Note: every value here is a machine-learned estimate of the named method's result; none was calculated or measured. Some random noise has been added.

With exchange and correlation described by ML-r2SCAN, the solute segregation energy (energy with the dopant at its preferred interface site less that with it in the semiconductor) for a substitutional N atom at the interface of Ga on Si(111) (remark: an idealized interface) is -1.6 eV.
For Ge on the Si sublattice at the interface of BaSi on Si(001) (remark: an idealized interface), the interfacial dopant segregation energy expected from ML-r2SCAN is -0.3 eV.
Result for an interface between CoSi and Si(111) containing interstitial Au (remark: an idealized interface), ML-r2SCAN level, segregation energy (minimum dopant energy over interface sites minus its energy within the semiconductor): -2.55 eV.
The value we adopt for the ML-r2SCAN interfacial segregation energy (energy at the preferred interface site, taking the semiconductor interior as zero) of the YGa2 (relaxed from COD 1523117)/Si(001) heterointerface hosting one Al atom in an interstitial position (remark: an idealized interface) is -2.3 eV.
The table lists the ML-r2SCAN segregation energy (best interface site versus semiconductor bulk, negative values favour pile-up) for As at a site normally held by Si located at the Si(110)/TaB boundary (remark: an idealized interface) as -0.65 eV.
For a system consisting of an interface between Zn and Si(111) containing a single Ti interstitial (remark: an idealized interface), the ML-r2SCAN interface segregation energy (referenced to the dopant inside the semiconductor, negative if the best interface site attracts it) is -1.3 eV.
With ML-r2SCAN, the solute segregation energy (energy with the dopant at its preferred interface site less that with it in the semiconductor) for the RhGa/SiGe(110) interface with substitutional Se on the Si site (remark: an idealized interface) is -1.80 eV.
The entry for TaB on SiGe(110) with the Sn-on-Si substitution at the interface (remark: an idealized interface) records the ML-r2SCAN bulk-to-interface transfer energy (dopant energy at the best interface site minus that in the semiconductor) as 0.18 eV.
The ML-r2SCAN best-site segregation energy for the NbGe2/Si(001) heterointerface hosting a substitutional Sb atom (remark: an idealized interface) is -1.07 eV.
For NbO on Si(111) with substitutional C on the Si site at the interface (remark: an idealized interface), the ML-r2SCAN best-site segregation energy is -0.54 eV.
Within the ML-r2SCAN approximation, the interface segregation energy (referenced to the dopant inside the semiconductor, negative if the best interface site attracts it) for Be substituting for Si placed at the Sn-on-Si(110) interface (remark: an idealized interface) takes the value about -1.1 eV.
For the interfacial segregation energy (energy at the preferred interface site, taking the semiconductor interior as zero) of the Sn (white tin)/Si(001) heterointerface hosting an extra Ti atom between lattice sites (remark: an idealized interface), ML-r2SCAN yields about -0.86 eV.
